Estimates, from a fitted model

Columns: ML-estimated static relative permittivity; ML-estimated Debye temperature [K]; ML-estimated thermal conductivity [W/(m K)]; ML-estimated bulk modulus K [GPa]; ML-estimated linear expansion coefficient [10⁻⁶/K]
PbTi0.1Sn0.9O3 (P4mm): 121, 333, 2.52, 113, 7.7
KVB4AsF15: 4.29, 265, 1.57, 16.4, 22.8
Eu3Al3In4Ni2S17: 12.3, 267, 1.31, 53, 9.6
Ba7Sn2Ru3S17: 13.5, 227, 0.82, 42.9, 13.2
BaMg3Ti4O12: 81, 581, 2.97, 148, 9.4
Ba2Ca3Ta4O15: 35.9, 398, 1.60, 119, 10.4
Cs3BiV4PbO14 (P2_12_12_1, #19): 16.6, 240, 0.90, 37.8, 12.9
Ho2S2Se: 13.6, 256, 3.31, 67, 8.5